Task: estimate the ML-r²SCAN result for CaTa₆Te₄W₂S in #8.
Answer: ΔH_f -0.5 eV per atom

Q: What does ML-r2SCAN+rVV10 give for amorphous Al92Ba8 oxynitride with 64% N (remark: a learned potential made the glass)?
A: The Young's modulus is 177 GPa.

Task: estimate the ML-r2SCAN+rVV10 with HSE06 band edges result for Pnma Ir2Si(010) on P212121 BaSiO3(001) (remark: this method failed a lab check).
Answer: n-type barrier height 2.4 eV

Task: estimate the ML-r2SCAN+rVV10 result for Si₀.₉Al₀.₁O₀.₅₃₂N₀.₉₄₅ glass (remark: a learned potential made the glass).
Answer: Young's modulus 196 GPa

Q: What does ML-r2SCAN+rVV10 give for amorphous Ti49Ge15Te36 (remark: a learned potential made the glass)?
A: The Young's modulus is 59 GPa.

Task: estimate the ML-r²SCAN result for the Ti₆Te₂Se (310) surface in #12.
Answer: specific surface energy 1.1 J/m^2

Task: estimate the ML-r²SCAN result for ordered Sr₁.₅Ca₀.₅Pt in #12.
Answer: electron-phonon resistivity at 300 K 26 micro-ohm cm

Task: estimate the ML-r²SCAN result for Er5Si3 on AlGaSb2(001).
Answer: interface energy E_int -0.2 J/m^2

Q: What does ML-r²SCAN give for PaO_x-inserted amorphous SiO₂/HfO₂ at a cation dose of 3.6×10¹⁴ cm⁻² (remark: a learned potential made the glass; this method failed a lab check; the HfO2 is largely crystalline)?
A: The ΔV_T is -0.21 V.

Task: estimate the ML-r²SCAN result for TaCu₄Ir in #156.
Answer: compression modulus 216 GPa

Q: What does ML-r²SCAN give for CaV2O6 in C2/m?
A: The ΔH_f is -2.8 eV per atom.

Task: estimate the ML-r2SCAN+rVV10 result for LaSmSiO5 in P21/c.
Answer: compression modulus 129 GPa